Machine-learning estimates, not calculations

With estimated HSE06, we obtain for Nb at a site normally held by Sn adjacent to the C_Sn substitutional defect in rutile SnO2 (P42/mnm) a binding energy associated with C_Sn(+1) + Nb_Sn(+1) → C_Sn–Nb_Sn(+2) of 0.24 eV. With estimated HSE06, we obtain for the N interstitial next to P at a site normally held by Hf in monoclinic HfO2 a binding energy with pair and constituents neutral of 3.38 eV.